In3AlP4 (space group I-42m) | ML-r2SCAN (remark: without LO-TO splitting) | highest zone-center phonon: 403 cm⁻¹
SrMn2AsP (space group I4mm) | ML-r2SCAN (remark: without LO-TO splitting) | highest zone-center phonon: 293 cm⁻¹
strontium phosphinate (Sr(H2PO2)2) (space group C2/c) | ML-r²SCAN+rVV10 (remark: without LO-TO splitting) | highest zone-center phonon: 2432 cm⁻¹
Pt2TiO6 (space group P42/mnm) | ML-r²SCAN+U (remark: without LO-TO splitting) | highest zone-center phonon: 772 cm⁻¹
VNF10 (space group P-1) | ML-r²SCAN+rVV10 (remark: without LO-TO splitting) | highest zone-center phonon: 1399 cm⁻¹
Ge2S3I2 (space group P-3) | ML-r²SCAN+rVV10 (remark: without LO-TO splitting) | highest zone-center phonon: 438 cm⁻¹
PdBaF4 (space group I4/mcm) | ML-r²SCAN+rVV10 (remark: without LO-TO splitting) | highest zone-center phonon: 524 cm⁻¹
CuGeS3 (space group P21/m) | ML-r²SCAN+rVV10 (remark: without LO-TO splitting) | highest zone-center phonon: 436 cm⁻¹
NiCrLu5O12 (space group P-1) | ML-r2SCAN (remark: without LO-TO splitting) | highest zone-center phonon: 713 cm⁻¹
TaNa5O5 (space group C2/c) | ML-r2SCAN (remark: without LO-TO splitting) | highest zone-center phonon: 773 cm⁻¹
HfLi2Sr10S4N6 (space group P-3m1) | ML-r2SCAN (remark: without LO-TO splitting) | highest zone-center phonon: 643 cm⁻¹
aluminium antimonide (AlSb) (space group P63/mmc) | ML-r2SCAN (remark: without LO-TO splitting) | highest zone-center phonon: 276 cm⁻¹
CaZn2Te3 (space group Immm) | ML-r²SCAN+rVV10 (remark: without LO-TO splitting) | highest zone-center phonon: 205 cm⁻¹
FeGa2V3O12 (space group R32) | ML-r²SCAN+U (remark: without LO-TO splitting) | highest zone-center phonon: 1001 cm⁻¹
Ba24SrLiBi15Br6 (space group C2) | ML-r²SCAN+rVV10 (remark: without LO-TO splitting) | highest zone-center phonon: 159 cm⁻¹
CoScAsTe (space group P3m1) | ML-r2SCAN (remark: without LO-TO splitting) | highest zone-center phonon: 268 cm⁻¹
AlCaAsO (space group P63mc) | ML-r2SCAN (remark: without LO-TO splitting) | highest zone-center phonon: 772 cm⁻¹
GaHf4Ge3 (space group P63/mmc) | ML-r2SCAN (remark: without LO-TO splitting) | highest zone-center phonon: 253 cm⁻¹
CuHfC6 (space group Amm2) | ML-r2SCAN (remark: without LO-TO splitting) | highest zone-center phonon: 1704 cm⁻¹
Hf2TeO6 (space group P21/c) | ML-r²SCAN+D4 (remark: without LO-TO splitting) | highest zone-center phonon: 789 cm⁻¹
lanthanum trihydroxide (La(OH)3) (space group P63/m) | ML-r2SCAN (remark: without LO-TO splitting) | highest zone-center phonon: 3775 cm⁻¹
Zn4CdSe4S (space group Imm2) | ML-r²SCANh (remark: without LO-TO splitting) | highest zone-center phonon: 304 cm⁻¹
SrTiO5Te (space group P21) | ML-r2SCAN (remark: without LO-TO splitting) | highest zone-center phonon: 843 cm⁻¹
Mg4CdSe4S (space group Imm2) | ML-r2SCAN (remark: without LO-TO splitting) | highest zone-center phonon: 340 cm⁻¹